These calculated values have been blurred a little, so none is exact.

Result for a substitutional Zn impurity at the Al site complexed with a substitutional Hf impurity at the Al site in corundum (Al2O3), approximate r2SCAN level, lowest calculated energy vs. the NN pair (charge 0, separation 3.85 Å): about 0.4 eV.
If you need the work of separation for hexagonal InN(10-10) with a cubic LiCl(100) overlayer, approximate r2SCAN+rVV10 gives 1.2 J/m^2.
Entry for trigonal La2O3(0001) with an orthorhombic Ba2ZnSb2(110) overlayer: approximate r2SCAN+rVV10 with HSE06 band edges conduction band lineup (Ba2ZnSb2 measured from La2O3) = -1.22 eV.
For the transition level ε(2+/0) measured down from the CBM of interstitial H complexed with a N vacancy in hexagonal BN, approximate HSE06 yields 3.46 eV.
The approximate HSE06 data give the transition level ε(-/2-) measured from the VBM for Sc on Al's site next to a vacancy of N in wurtzite AlN (P63mc) as about 5.18 eV.
The value we adopt for the approximate HSE06 three-dimensional migration energy of Ca migration by the interstitial mechanism in BAs (F-43m, zinc-blende, charge +2) is about 2.38 eV.
The value we adopt for the approximate r2SCAN+rVV10 with HSE06 band edges Schottky barrier to the conduction band of P6422 TaSi2(10-10) on Pa-3 MgSe2(100) (remark: this method failed a lab check: a barrier's change between two metals on one substrate) is 1.2 eV.
Note that the approximate HSE06 partition energy in Si0.5Ge0.5 relative to Si for Te in place of Ge or Si at the interface of Si0.5Ge0.5 on Si(111) (1.95×10¹⁴ per cm²) (remark: the alloy is an ordered stand-in) is about 0.13 eV.
In the approximate r2SCAN description of interstitial H at the Al0.5Ga0.5As/GaAs(001) interface (1.56×10¹⁴/cm²), the impurity energy difference (Al0.5Ga0.5As bulk minus GaAs bulk) is -0.15 eV.
